{"compound": "PbCuOTe", "space_group": "P4/nmm, tetragonal", "method": "ML-r2SCAN meta-GGA", "bulk modulus [GPa]": 42.6}
{"compound": "Nb3Mo2Mn", "space_group": "Cmmm", "method": "ML-r2SCAN meta-GGA", "bulk modulus [GPa]": 179}
{"compound": "Ge(SeO3)2", "space_group": "P21/c", "system": "N on O's site", "method": "ML-DD-RSH-CAM", "remark": "further charges may be stable", "transition level ε(0/1−) measured from the VBM [eV]": 3.83}
{"compound": "MgRh2Ga2", "space_group": "P21/m", "method": "ML-r2SCAN meta-GGA", "predicted electronic band gap [eV]": 0.00}
{"compound": "amorphous Y84Al16 oxynitride with 13% N", "method": "ML-r2SCAN+rVV10", "remark": "a learned potential made the glass", "material density [g/cm^3]": 4.85}
{"compound": "Zr₄N₂PCl₂", "space_group": "P6₃/mmc, hexagonal", "method": "ML-r2SCAN meta-GGA", "predicted electronic band gap [eV]": 0.00}
{"compound": "Ca₃MgSnTe₅", "space_group": "R3̄m, rhombohedral", "method": "ML-r2SCAN+rVV10", "effective mass (holes) [m₀]": 0.60}
{"compound": "Al with Ru in solid solution (450 K)", "method": "ML-r2SCAN meta-GGA", "GB segregation free energy [eV]": -0.48}
{"compound": "melt-quenched amorphous B₃₈Fe₅₆Hf₆", "method": "ML-r2SCAN meta-GGA", "remark": "a learned potential made the glass; the modulus is about 15% above a fully relaxed glass's", "tensile modulus [GPa]": 213}
{"compound": "tetragonal LaOF(101) with an apatite Ca₅P₃O₁₂F(0001) overlayer", "method": "ML-r2SCAN+rVV10", "remark": "this method failed a lab check", "work of separation W_sep [J m⁻²]": 0.92}
{"compound": "tetragonal BaSe₃(001) with a β-YSF(101̄0) overlayer", "method": "ML-r2SCAN+rVV10 with HSE06 band edges", "hole barrier from YSF into BaSe₃ [eV]": -0.62}
{"compound": "Hf₁₂Ni₇PdRu₄", "space_group": "Cm, monoclinic", "method": "ML-r2SCAN meta-GGA", "intraband plasma frequency [eV]": 2.57}